Surrogate-model predictions

Formula, System, Method, "Complex binding energy, Ti_Hf(0) + W_Hf(+2) → Ti_Hf–W_Hf(+2) [eV]"
baddeleyite-type HfO2, nearest-neighbor pair of substitutional W on the Hf sublattice and Ti replacing a Hf atom, surrogate HSE06, 0.22